According to ML-r²SCAN, RuNb$_3$(PO$_4$)$_6$ [R3] has an electronic contribution to the dielectric constant of 3.67.
At the ML-r²SCAN level, the strontium chromium sulfide Sr$_3$Cr$_2$S$_6$ [P-43m] shows an electronic contribution to the dielectric constant of 5.73.
According to ML-r²SCAN, the rubidium niobium oxide RbNbO$_2$ [P6$_3$/mmc] has an ion-clamped dielectric constant (r²SCAN) of 8.6.
According to ML-r²SCAN, Cd$_6$Si$_4$Ge$_2$P$_3$N$_9$ [C2] has an ion-clamped dielectric constant (r²SCAN) of 6.62.